monolayer phosphorene on CoSi2(110) by ML-r2SCAN+rVV10 → energy per unit area to separate the interface into unrelaxed slabs 1.93 J m-2
NiSi$_{2}$(111)/ML WSi$_{2}$N$_{4}$ by ML-r2SCAN+rVV10 → energy per unit area to separate the interface into unrelaxed slabs 0.32 J m-2
Sb(0001)/ML WSe$_{2}$ by ML-r2SCAN+rVV10 → energy per unit area to separate the interface into unrelaxed slabs 0.26 J m-2
monolayer ZrSe3 on Tl(0001) by ML-r2SCAN+rVV10 → energy per unit area to separate the interface into unrelaxed slabs 0.90 J m-2
Cu$_{3}$Au(111)/ML ZrSe$_{2}$ by ML-r2SCAN+rVV10 → energy per unit area to separate the interface into unrelaxed slabs 0.89 J m-2
Ti$_{3}$C$_{2}$Cl$_{2}$/ML MoTe$_{2}$ by ML-r2SCAN+rVV10 → energy per unit area to separate the interface into unrelaxed slabs 0.26 J m-2
Pt(100)/ML Bi$_{2}$Te$_{3}$ by ML-r2SCAN+rVV10 → energy per unit area to separate the interface into unrelaxed slabs 2.55 J m-2
monolayer HfSe2 on NbSe2 by ML-r2SCAN+rVV10 → energy per unit area to separate the interface into unrelaxed slabs 0.26 J m-2
NbSe$_{2}$/ML Sb$_{2}$Te$_{3}$ by ML-r2SCAN+rVV10 → energy per unit area to separate the interface into unrelaxed slabs 0.31 J m-2
Bi(01$\bar{1}$2)/ML MoS$_{2}$ by ML-r2SCAN+rVV10 → energy per unit area to separate the interface into unrelaxed slabs 0.36 J m-2
PdTe$_{2}$/ML PbI$_{2}$ by ML-r2SCAN+rVV10 → energy per unit area to separate the interface into unrelaxed slabs 0.20 J m-2
monolayer α-In2Se3 (octahedral In down) on Au(110) by ML-r2SCAN+rVV10 → energy per unit area to separate the interface into unrelaxed slabs 0.87 J m-2
Sn(101)/ML GeS by ML-r2SCAN+rVV10 → energy per unit area to separate the interface into unrelaxed slabs 0.46 J m-2
Ag(110)/ML WSi$_{2}$N$_{4}$ by ML-r2SCAN+rVV10 → energy per unit area to separate the interface into unrelaxed slabs 0.43 J m-2
Pd(100)/ML BiOI by ML-r2SCAN+rVV10 → energy per unit area to separate the interface into unrelaxed slabs 1.08 J m-2
Zn(0001)/ML WSe$_{2}$ by ML-r2SCAN+rVV10 → energy per unit area to separate the interface into unrelaxed slabs 0.43 J m-2
PdBi$_{2}$/ML antimonene by ML-r2SCAN+rVV10 → energy per unit area to separate the interface into unrelaxed slabs 0.35 J m-2
Ni(100)/ML TiS$_{3}$ by ML-r2SCAN+rVV10 → energy per unit area to separate the interface into unrelaxed slabs 3.44 J m-2
monolayer PdS2 on Co(10-10) by ML-r2SCAN+rVV10 → energy per unit area to separate the interface into unrelaxed slabs 2.86 J m-2
Sb(0001)/ML WSSe (Se side down) by ML-r2SCAN+rVV10 → energy per unit area to separate the interface into unrelaxed slabs 0.25 J m-2
MoSi$_{2}$(110)/ML GaS by ML-r2SCAN+rVV10 → energy per unit area to separate the interface into unrelaxed slabs 0.58 J m-2
Bi(01$\bar{1}$2)/ML Sb$_{2}$Te$_{3}$ by ML-r2SCAN+rVV10 → energy per unit area to separate the interface into unrelaxed slabs 0.36 J m-2
Pb(100)/ML ZrS$_{3}$ by ML-r2SCAN+rVV10 → energy per unit area to separate the interface into unrelaxed slabs 0.36 J m-2
Nb$_{2}$CS$_{2}$/ML SnO by ML-r2SCAN+rVV10 → energy per unit area to separate the interface into unrelaxed slabs 0.27 J m-2
TaSe$_{2}$/ML BiOBr by ML-r2SCAN+rVV10 → energy per unit area to separate the interface into unrelaxed slabs 0.23 J m-2
Al(110)/ML MoSSe (S side down) by ML-r2SCAN+rVV10 → energy per unit area to separate the interface into unrelaxed slabs 0.75 J m-2
TiN(110)/ML α-In$_{2}$Se$_{3}$ (octahedral In down) by ML-r2SCAN+rVV10 → energy per unit area to separate the interface into unrelaxed slabs 3.06 J m-2
TiC(100)/ML PtSe$_{2}$ by ML-r2SCAN+rVV10 → energy per unit area to separate the interface into unrelaxed slabs 0.65 J m-2
monolayer arsenene on Sn(100) by ML-r2SCAN+rVV10 → energy per unit area to separate the interface into unrelaxed slabs 0.40 J m-2
monolayer BiOI on VS2 by ML-r2SCAN+rVV10 → energy per unit area to separate the interface into unrelaxed slabs 0.26 J m-2
MoSi$_{2}$(110)/ML MoSSe (S side down) by ML-r2SCAN+rVV10 → energy per unit area to separate the interface into unrelaxed slabs 1.01 J m-2
As(0001)/ML MoSi$_{2}$N$_{4}$ by ML-r2SCAN+rVV10 → energy per unit area to separate the interface into unrelaxed slabs 0.26 J m-2